At the ML-r²SCAN with hybrid band edges level, amorphous Al0.8Zr0.2O1.6 on Si3Ge (remark: a learned potential made the glass; this method failed a lab check) shows a band offset CBM(Al0.8Zr0.2O1.6) − CBM(Si3Ge) of 1.9 eV.

According to ML-r²SCAN with hybrid band edges, amorphous Si2Ta2O9 in contact with monolayer WS2 (remark: a learned potential made the glass; this method failed a lab check) has a band offset CBM(Si2Ta2O9) − CBM(WS2) of 1.0 eV.

At the ML-r²SCAN with hybrid band edges level, amorphous Ca0.7P0.3O1.15 in contact with GaN (remark: a learned potential made the glass; this method failed a lab check) shows a band offset CBM(Ca0.7P0.3O1.15) − CBM(GaN) of 2.3 eV.

At the ML-r²SCAN with hybrid band edges level, amorphous Si0.5Y0.5O1.07N0.46 on Ge (remark: a learned potential made the glass; this method failed a lab check) shows a band offset CBM(Si0.5Y0.5O1.07N0.46) − CBM(Ge) of 2.8 eV.

According to ML-r²SCAN with hybrid band edges, amorphous Sc0.7Zr0.3O1.65 in contact with InAs (remark: a learned potential made the glass; this method failed a lab check) has a band offset CBM(Sc0.7Zr0.3O1.65) − CBM(InAs) of 3.2 eV.

At the ML-r²SCAN with hybrid band edges, after melting in r²SCAN level, amorphous Y0.7Ba0.3O1.35 on Si (remark: this method failed a lab check) shows a band offset CBM(Y0.7Ba0.3O1.35) − CBM(Si) of 1.4 eV.

At the ML-r²SCAN with hybrid band edges level, amorphous Zr0.9Be0.1O1.45 in contact with GaN (remark: a learned potential made the glass; this method failed a lab check) shows a band offset CBM(Zr0.9Be0.1O1.45) − CBM(GaN) of 1.2 eV.

According to ML-r²SCAN with hybrid band edges, amorphous Al0.9Ho0.1O1.29N0.14 in contact with Si (remark: a learned potential made the glass; this method failed a lab check; 4f levels left out) has a band offset CBM(Al0.9Ho0.1O1.29N0.14) − CBM(Si) of 1.5 eV.

At the ML-r²SCAN with hybrid band edges level, amorphous Ga0.6Al0.4O1.5 on monolayer WSe2 (remark: a learned potential made the glass; this method failed a lab check) shows a band offset CBM(Ga0.6Al0.4O1.5) − CBM(WSe2) of -0.1 eV.

According to ML-r²SCAN with hybrid band edges, amorphous Al0.7Nd0.3O1.29N0.14 in contact with 4H-SiC (remark: a learned potential made the glass; this method failed a lab check; 4f levels left out) has a band offset CBM(Al0.7Nd0.3O1.29N0.14) − CBM(4H-SiC) of 0.8 eV.

At the ML-r²SCAN with hybrid band edges level, amorphous Si0.8Al0.2O1.63N0.18 in contact with GaN (remark: a learned potential made the glass; this method failed a lab check) shows a band offset CBM(Si0.8Al0.2O1.63N0.18) − CBM(GaN) of 3.8 eV.

At the ML-r²SCAN with hybrid band edges level, amorphous Ca0.6Ta0.4O1.6 in contact with Si (remark: a learned potential made the glass; this method failed a lab check) shows a band offset CBM(Ca0.6Ta0.4O1.6) − CBM(Si) of 1.4 eV.

According to ML-r²SCAN with hybrid band edges, amorphous Ge0.8Ba0.2O1.8 in contact with GaN (remark: a learned potential made the glass; this method failed a lab check) has a band offset CBM(Ge0.8Ba0.2O1.8) − CBM(GaN) of 1.1 eV.

According to ML-r²SCAN with hybrid band edges, amorphous Hf0.6Mg0.4O1.6 in contact with InAs (remark: a learned potential made the glass; this method failed a lab check) has a band offset CBM(Hf0.6Mg0.4O1.6) − CBM(InAs) of 3.5 eV.

According to ML-r²SCAN with hybrid band edges, amorphous BeZrO3 in contact with 4H-SiC (remark: a learned potential made the glass; this method failed a lab check) has a band offset CBM(BeZrO3) − CBM(4H-SiC) of 0.8 eV.

At the ML-r²SCAN with hybrid band edges, after melting in r²SCAN level, amorphous Sc2Si2N7 in contact with Ge (remark: this method failed a lab check) shows a band offset CBM(Sc2Si2N7) − CBM(Ge) of 1.6 eV.